ML-r2SCAN with HSE06 band edges gives In on Cd's site in CdZnS2 (space group Pmc21) (remark: further charges may be stable) a donor level (1+/0) above Ev of 2.59 eV.

ML-DD-RSH-CAM predicts that a Cl vacancy in NbI2Cl2 (space group Immm, No. 71) (remark: further charges may be stable) has a donor level (1+/0) above Ev of 1.51 eV.

ML-r2SCAN with HSE06 band edges predicts that a Se dopant on a Bi site in ZrCoBi (space group F-43m, No. 216) (remark: further charges may be stable) has a donor level (1+/0) above Ev of 1.28 eV.

ML-DD-RSH-CAM predicts that an As vacancy in CdAlSiAs3 (space group Cc, No. 9) (remark: further charges may be stable) has a donor level (1+/0) above Ev of 0.70 eV.